Estimates, from a fitted model

For each compound: ML-estimated fundamental band gap [electronvolts]; ML-estimated compression modulus [gigapascals]
Li3Pr2RbSe5: 2.20 34.9
Cd2O3Rb2: 2.35 49.7
K2S7Sb2Sr: 2.11 20.7
CN2O2Y2: 4.76 124
Al10K2Nb3S16: 2.07 48.3
MgSb2SrZn: 0.64 42.1
Cs2AgBi0.84Sb0.16Br6: 2.14 23.6
CsGa2P4.75Sb0.25O16: 5.90 44.7
Pd0.3Mn2.7Cd2O8: 1.64 168
Ba0.4Sr1.6ZnWO6: 3.63 137
Sr3Al0.9Ga0.1RhO6: 2.71 139
Cs2LiYI6: 4.14 13.3
Bi2Cs2Ge3S10: 2.08 20.4
Cl7Ta3: 1.20 29.7
Fe2KSe6V: 0.77 21.1
Au3CoCa0.05C5.95N6: 3.35 20.4
ClCu6NS5: 1.64 71
Al0.15Te0.85Pb2Se: 0.39 43.1
LaSiAgSe4: 2.45 43.0
KSnSbSe4 (P21): 1.54 17.1
Cl2O5Zn6: 3.65 77
Ag2I4Mg: 3.50 14.8
AgBiCr2S10: 0.94 44.9
AgCsS3Zr: 1.80 36.2
As3Cd3Ce: 0.39 57
N2STi2: 1.57 181
Cs2MnO5Sb2: 2.53 28.9
Cu2.03Zn1.04Ge0.66Si0.2914Ti0.0186Se4: 1.50 68
Sr2LaGaS5: 3.16 53
Mg2In2Se2S3 (P-3m1): 2.47 40.9
SnSb2Te3.3S0.7 (R-3m): 0.46 34.5
FeCu0.97Tl0.03Se2: 0.21 48.4